Estimated by a model fitted to DFT

With estimated r2SCAN+rVV10, we obtain for Ca(111) on a V(110) substrate an interface separation energy of 2.24 J/m².